Surrogate-model predictions

Formula; Symmetry; Case; Functional; Remark; Result
zinc-blende InP; F-43m; Sn on In's site next to interstitial N; ML-predicted DFT-HSE06; shallow levels aren't counted; transition level ε(+2/+1) measured from the VBM 0.14 eV
magnesium monoxide (MgO); Fm-3m; C-Ga pair (C_O–Ga_Mg); ML-predicted DFT-HSE06; shallow levels aren't counted; transition level ε(0/-1) measured down from the CBM 2.81 eV
anatase titanium(IV) oxide; I41/amd; Co-F pair (Co_i–F_i); surrogate DFT-HSE06; -; binding energy (Co_i (q = +1) + F_i (q = -1) ⇌ (Co_i–F_i) (q = 0), positive = bound) 0.22 eV
zinc-blende gallium monophosphide; F-43m; Y-Cr pair (Y_Ga–Cr_i); surrogate DFT-HSE06; shallow levels aren't counted; transition level ε(0/-1) measured from the VBM 2.23 eV
α-Al2O3; R-3c; Ta on Al's site next to interstitial Al; ML-DFT-HSE06; -; binding energy (Ta_Al (q = +1) + Al_i (q = +3) ⇌ (Ta_Al–Al_i) (q = +4), positive = bound) -0.89 eV
beta-Si3N4; P63/m; Sn on Si's site next to Ti on Si's site; ML-DFT-HSE06; -; binding energy (Sn_Si (q = 0) + Ti_Si (q = -1) ⇌ (Sn_Si–Ti_Si) (q = -1), positive = bound) 0.01 eV
4H-SiC; P63mc; vacancy of C next to interstitial F; surrogate DFT-HSE06; shallow levels aren't counted; transition level ε(+1/0) measured from the VBM 1.92 eV
α-quartz SiO2; P3221; Ca on Si's site next to Sn on Si's site; ML-estimated DFT-HSE06; -; binding energy (Ca_Si (q = 0) + Sn_Si (q = 0) ⇌ (Ca_Si–Sn_Si) (q = 0), positive = bound) 0.88 eV
quartz-type germanium oxide; -; complex of the C interstitial and the vanadium interstitial; ML-DFT-HSE06; shallow levels aren't counted; transition level ε(+2/+1) measured from the VBM 2.31 eV
wurtzite AlN; P63mc; Mg on Al's site next to Si on N's site; surrogate DFT-HSE06; shallow levels aren't counted; transition level ε(+5/+4) measured from the VBM 0.07 eV
monoclinic gallia; -; O-Be pair (O_Ga–Be_i); surrogate DFT-HSE06; shallow levels aren't counted; transition level ε(+1/0) measured down from the CBM 1.28 eV
zinc-blende Si0.5Ge0.5; -; O-Ni pair (O_Ge–Ni_i), ordered mixed crystal; estimated DFT-HSE06; -; binding energy (O_Ge (q = +1) + Ni_i (q = 0) ⇌ (O_Ge–Ni_i) (q = +1), positive = bound) 0.75 eV
LaAlO3; R-3c; As migration by the interstitial mechanism, rhombohedral, charge +5; ML-predicted DFT-HSE06; -; migration barrier 2.77 eV
diamond-cubic Ge; Fd-3m; Ga on Ge's site next to interstitial Mn; estimated DFT-HSE06; shallow levels aren't counted; transition level ε(+1/0) measured from the VBM 0.55 eV
ferroelectric orthorhombic hafnium dioxide; -; In-vacancy pair (In_Hf–Va_O); estimated DFT-HSE06; -; binding energy (Fermi level at the host's own trapped hole's level, positive = bound) 0.49 eV
indium gallium zinc oxide (InGaZnO4); P2/m; Zn-Cr pair (Zn_Ga–Cr_i), ordered mixed crystal; estimated DFT-HSE06; shallow levels aren't counted; transition level ε(+1/0) measured from the VBM 2.44 eV
c-elemental silicon; -; Se-Ti pair (Se_Si–Ti_Si); ML-DFT-HSE06; -; binding energy (neutral pair from neutral constituents, positive = bound) 0.78 eV
zinc-blende cadmium(II) telluride; -; F-Mn pair (F_Te–Mn_Cd); ML-DFT-HSE06; -; binding energy (F_Te (q = +1) + Mn_Cd (q = 0) ⇌ (F_Te–Mn_Cd) (q = +1), positive = bound) 0.3 eV
zircon-type ZrSiO4; -; Fe hopping between interstitial positions, q = +2; estimated DFT-r2SCAN; -; migration barrier 0.48 eV
cubic diamond (carbon); -; Te-Ni pair (Te_C–Ni_i); ML-predicted DFT-HSE06; -; binding energy (neutral pair from neutral constituents, positive = bound) 2.13 eV
rhombohedral yttrium oxide fluoride; -; Ru hopping between interstitial positions, q = 0; ML-estimated DFT-r2SCAN; -; migration barrier 1.83 eV
A-type lanthanum(III) oxide; -; Mo-N pair (Mo_La–N_O); surrogate DFT-HSE06; -; binding energy (Mo_La (q = 0) + N_O (q = -1) ⇌ (Mo_La–N_O) (q = -1), positive = bound) 0.64 eV
tetragonal strontium titanium oxide; I4/mcm; Al-As pair (Al_Ti–As_Sr); ML-predicted DFT-HSE06; shallow levels aren't counted; transition level ε(+2/0) measured from the VBM 1.48 eV
fluorite cerium(IV) oxide; -; vacancy-H pair (Va_O–H_i); estimated DFT-HSE06; shallow levels aren't counted; transition level ε(+3/+1) measured from the VBM 2.19 eV
CaF2; Fm-3m; O on F's site next to P on F's site; ML-estimated DFT-HSE06; -; binding energy (O_F (q = 0) + P_F (q = +1) ⇌ (O_F–P_F) (q = +1), positive = bound) 2.77 eV
zinc-blende ZnTe; -; Zn-vacancy-assisted migration of Zn-site Ti, q = -2; surrogate DFT-r2SCAN; -; migration barrier 1.44 eV
CuAu-I ordered In0.5Ga0.5As; P-4m2; Mg-C pair (Mg_Ga–C_i), ordered mixed crystal; ML-DFT-HSE06; shallow levels aren't counted; transition level ε(+1/-1) measured from the VBM 0.57 eV
zinc-blende gallium monoarsenide; F-43m; Ca-Cu pair (Ca_Ga–Cu_Ga); estimated DFT-HSE06; shallow levels aren't counted; transition level ε(0/-1) measured down from the CBM 1.25 eV
cubic boron monoarsenide; F-43m; Na-Nb pair (Na_B–Nb_B); estimated DFT-HSE06; shallow levels aren't counted; transition level ε(+1/0) measured from the VBM 0.39 eV
zinc-blende boron nitride; -; B-vacancy-assisted migration of B-site Y, q = -3; ML-estimated DFT-HSE06; -; migration barrier 3.68 eV
ordered Hf0.5Zr0.5O2; Pc; C-Sb pair (C_O–Sb_Hf), ordered mixed crystal; ML-predicted DFT-HSE06; shallow levels aren't counted; transition level ε(-1/-3) measured down from the CBM 0.86 eV
m-zirconium oxide; -; Co-Cr pair (Co_i–Cr_i); ML-DFT-HSE06; -; binding energy (Co_i (q = +2) + Cr_i (q = +2) ⇌ (Co_i–Cr_i) (q = +4), positive = bound) -0.51 eV